Estimates for ideal, clean interfaces

At the ML-predicted r2SCAN+rVV10 level, YSi(001) on KPrTe2(0001) (remark: this method failed a lab check: work of separation) shows a work of separation of 0.34 J/m².
According to ML-predicted r2SCAN+rVV10, Pd(111) on SnO2(101) (remark: this method failed a lab check: work of separation) has a work of separation of 2.07 J/m².
At the ML-predicted r2SCAN+rVV10 level, Pd(111) on WB(001) shows a work of separation of 4.33 J/m².
At the ML-predicted r2SCAN+rVV10 level, P42/mnm IrO2(100) on I4/mcm V5Si3(110) shows a work of separation of 5.57 J/m².